# Learned estimates of DFT results for known or invented materials

formula & symmetry & system & theory & ionization potential [eV] \\
\hline
triclinic CsCoCl$_{3}$·2H$_{2}$O & No. 2 & (001) face, from the bulk band edges & ML-r2SCAN+U & 6.32 \\
Ba2Nb2O7 & Cmc21 & (310) surface, from the bulk band edges & ML-r²SCAN & 6.05 \\